Surrogate-model predictions

Within ML-estimated r2SCAN+rVV10, Im-3m Ta(110) on P42/mnm MgF2(101) (remark: this method failed a lab check: work of separation) is found to have a work of separation of 0.96 J/m².
Within ML-estimated r2SCAN+rVV10, Fd-3m ScNi2(110) on Cmcm NbB(010) is found to have a work of separation of 5.11 J/m².